Surrogate-model predictions

crystal & theory & remark & work of separation per unit area [J/m2] \\
\hline
orthorhombic ScAlO3 (100) on a rhombohedral MgTiO3 (10-14) substrate & surrogate r2SCAN+rVV10 & - & 2.44 \\
cubic ThN (111) on a rhombohedral Ca2AsI (10-14) substrate & surrogate r2SCAN+rVV10 & this method failed a lab check: work of separation & 0.96 \\